# Surrogate-model predictions for known or invented materials

MoWS2O2 (P21), S on Mo's site | ML-HSE06 (remark: further charges may be stable) | E(0/-) - E_VBM 0.97 eV
Y2SiO5 (P21/c), Mg on Y's site | ML-HSE06 (remark: further charges may be stable) | E(0/-) - E_VBM 0.92 eV